Output of a DFT surrogate for materials that may not exist (not calculations).

compound & space group & system & theory & remark & result \\
\hline
TeGeSe2 & P213 & - & ML-r2SCANh & without LO-TO splitting & highest phonon wavenumber at q = 0 (without LO–TO splitting) 244 cm^-1 \\
PuI2Cl & #71 & - & ML-r2SCAN+rVV10 & - & shear modulus G 8.8 GPa \\
MgInWOx glass (Mg:In:W = 51:37:12) & - & - & ML-r2SCAN+rVV10 & a learned potential made the glass & density 5.51 g/cm^3 \\
Nb3Rh4 & #148 & - & ML-r²SCAN & - & free-carrier plasma frequency 2.68 eV \\
SbPS4 & #20 & (100) face & ML-r2SCAN+rVV10 & - & surface energy σ 0.18 J/m2 \\
V3Ge/ZnO(10-10) & - & - & ML-r2SCAN with HSE06 band edges & this method failed a lab check & Schottky barrier to the conduction band -0.14 eV \\
Ca4BiSbTe & #24 & - & ML-r²SCAN & - & compression modulus 36.3 GPa \\
La3O4(NO3) & #65 & - & ML-r²SCAN & - & estimated band-gap energy 1.90 eV \\
Ti3B2 & P4/mbm & (310) surface & ML-r²SCAN & - & surface energy σ 2.73 J/m2 \\
FrBiO2 & #15 & - & ML-HSE06 & - & estimated band-gap energy 3.34 eV \\
La2Co2Ga & #71 & - & ML-r²SCAN & - & free-carrier plasma frequency 2.69 eV \\
Al(001) on ZrO2(100) (polar orthorhombic hafnia structure) & - & - & ML-r2SCAN+rVV10 & this method failed a lab check & ideal work of separation (W_sep) 1.27 J/m2 \\
TiTa2Ge6 & C222 & - & ML-r²SCAN & - & ρ(300 K) 22.7 μΩ cm \\
As–Te–S glass (5 at.% As, 84 at.% Te and 11 at.% S) & - & - & ML-r2SCAN+rVV10 & a learned potential made the glass & Young's modulus 18.7 GPa \\
junction between KNbO3 and Ba0.5Sr0.5HfO3 on La0.5Bi0.5In0.5Y0.5O3(001) & - & - & an ML model of a dielectric-dependent hybrid+SOC & this method failed a lab check & conduction band offset (Ba0.5Sr0.5HfO3 relative to KNbO3) 2.72 eV \\
La6Ta3Ga4Ir9 & P63/mmc & (0001) surface & ML-r²SCAN & - & electron work function 2.74 eV \\
Sr3Ti3Ge2O13 & #1 & - & ML-r2SCAN, averaged at 300 K, over all directions & - & average effective mass of holes 5.2 m₀ \\
junction between β-Al0.25Ga1.75O3 and β-In0.5Ga1.5O3 on β-Ga2O3(010) & - & - & an ML model of a dielectric-dependent hybrid+SOC & this method failed a lab check & conduction band offset (β-In0.5Ga1.5O3 relative to β-Al0.25Ga1.75O3) -0.75 eV \\
LaAuTl & #189 & (11-21) face & an ML model of the study of adsorption in HSE06+D4 (starting from r2SCAN's structures) & - & O adsorption energy (HSE06+D4) -1.94 eV \\
CsTlH6Se & #5 & - & ML-r²SCAN & - & estimated band-gap energy 3.10 eV \\
Li3NpV2S6 & #12 & - & ML-r²SCAN & - & shear modulus G 36.8 GPa \\
Sc12F5Al & #71 & - & ML-r²SCAN & - & ρ(300 K) 133 μΩ cm \\
BSiYOx glass (B:Si:Y = 59:23:18) & - & - & ML-r2SCAN+rVV10 & a learned potential made the glass & density 2.80 g/cm^3 \\
YbPtIn2 & #4 & - & ML-r2SCAN, quasi-harmonic to first order & - & r2SCAN-calculated average linear thermal expansivity at T = 300 K 14.0 ×10⁻⁶ K⁻¹ \\